* yttrium iodide (YI3) [Imma]: ML-HSE estimated band gap 3.2 eV